Task: estimate the ML-r2SCAN+U and HSE06 result for Na2NiInF7 in Imma.
Answer: maximum polar-mode LO frequency ωLO 585 cm⁻¹

Q: What does ML-r2SCAN meta-GGA give for Zn2Ge2B4As3P5 in Cm?
A: The maximum polar-mode LO frequency ωLO is 749 cm⁻¹.

Q: What does ML-r2SCAN meta-GGA give for NaLaO2 in C2/c?
A: The maximum polar-mode LO frequency ωLO is 534 cm⁻¹.

Task: estimate the ML-r2SCAN+U and HSE06 result for Ba3SnTa2O9 in P63mc.
Answer: maximum polar-mode LO frequency ωLO 809 cm⁻¹

Task: estimate the ML-r2SCAN meta-GGA result for Ba4Hf3SnO12 in P-1.
Answer: maximum polar-mode LO frequency ωLO 729 cm⁻¹

Q: What does ML-r2SCAN+rVV10 and r2SCAN give for Ag3CuIn4Te8 in P-4?
A: The maximum polar-mode LO frequency ωLO is 181 cm⁻¹.

Task: estimate the ML-r2SCAN+U and HSE06 result for TiF2 in R3m.
Answer: maximum polar-mode LO frequency ωLO 567 cm⁻¹

Q: What does ML-r2SCAN meta-GGA give for YBO2Se in Cmc21?
A: The maximum polar-mode LO frequency ωLO is 1629 cm⁻¹.

Q: What does ML-r2SCAN+rVV10 and r2SCAN give for CsCuPTe2Se in P21/c?
A: The maximum polar-mode LO frequency ωLO is 447 cm⁻¹.

Q: What does ML-r2SCAN and r2SCAN+rVV10 give for Bi2Te3 in P-3m1?
A: The maximum polar-mode LO frequency ωLO is 144 cm⁻¹.

Q: What does ML-r2SCAN meta-GGA give for NaBrO3 in R3c?
A: The maximum polar-mode LO frequency ωLO is 846 cm⁻¹.

Q: What does ML-r2SCAN+rVV10 and r2SCAN give for HgInGaTeS3 in P1?
A: The maximum polar-mode LO frequency ωLO is 356 cm⁻¹.

Q: What does ML-r2SCAN meta-GGA give for Sr2SnO2S2 in C2/m?
A: The maximum polar-mode LO frequency ωLO is 660 cm⁻¹.

Task: estimate the ML-r2SCAN meta-GGA result for LaInTeO6 in P-31c.
Answer: maximum polar-mode LO frequency ωLO 699 cm⁻¹

Task: estimate the ML-r2SCAN meta-GGA result for Sc4Ti3O12 in P1.
Answer: maximum polar-mode LO frequency ωLO 825 cm⁻¹

Q: What does ML-r2SCAN+U and HSE06 give for Sr2MnO3 in C2/c?
A: The maximum polar-mode LO frequency ωLO is 639 cm⁻¹.

Q: What does ML-r2SCAN+U and HSE06 give for K2NiInF7 in Imma?
A: The maximum polar-mode LO frequency ωLO is 582 cm⁻¹.

Task: estimate the ML-r2SCAN meta-GGA result for Pb2SmGa3O8 in Pn-3m.
Answer: maximum polar-mode LO frequency ωLO 766 cm⁻¹

Task: estimate the ML-r2SCAN+rVV10 and r2SCAN result for Pb(PF6)F in P-1.
Answer: maximum polar-mode LO frequency ωLO 906 cm⁻¹

Q: What does ML-r2SCAN+rVV10 and r2SCAN give for Sb4As2Pd3F36 in Pc?
A: The maximum polar-mode LO frequency ωLO is 783 cm⁻¹.

Task: estimate the ML-r2SCAN meta-GGA result for BaCaZnS3 in Cmcm.
Answer: maximum polar-mode LO frequency ωLO 345 cm⁻¹

Task: estimate the ML-r2SCAN+U and HSE06 result for ScCoBr2F4 in C222.
Answer: maximum polar-mode LO frequency ωLO 573 cm⁻¹

Task: estimate the ML-r2SCAN+rVV10 and r2SCAN result for CsTmZnSe3 in Cmcm.
Answer: maximum polar-mode LO frequency ωLO 242 cm⁻¹

Q: What does ML-r2SCAN meta-GGA give for Sn2SmAl3O8 in Pn-3m?
A: The maximum polar-mode LO frequency ωLO is 932 cm⁻¹.

Q: What does ML-r2SCAN meta-GGA give for Mg4B6O12S in I-43m?
A: The maximum polar-mode LO frequency ωLO is 1162 cm⁻¹.

Q: What does ML-r2SCAN meta-GGA give for KDyMo2O8 in P-3m1?
A: The maximum polar-mode LO frequency ωLO is 1001 cm⁻¹.

Q: What does ML-r2SCAN meta-GGA give for RhSnS in Pbca?
A: The maximum polar-mode LO frequency ωLO is 354 cm⁻¹.

Q: What does ML-r2SCAN meta-GGA give for Sr5Nb5Fe3O22 in C2/m?
A: The maximum polar-mode LO frequency ωLO is 853 cm⁻¹.

Q: What does ML-r2SCAN+rVV10 and r2SCAN give for SrBi2Te2Se2 in Cccm?
A: The maximum polar-mode LO frequency ωLO is 179 cm⁻¹.

Q: What does ML-r2SCAN meta-GGA give for ordered CsScMo1.75W0.25O8 in P-1?
A: The maximum polar-mode LO frequency ωLO is 990 cm⁻¹.

Task: estimate the ML-r2SCAN meta-GGA result for NaPN2 in I-42d.
Answer: maximum polar-mode LO frequency ωLO 1201 cm⁻¹

Q: What does ML-r2SCAN and r2SCAN+rVV10 give for Ho2BiTe3Au7S12 in Cmmm?
A: The maximum polar-mode LO frequency ωLO is 366 cm⁻¹.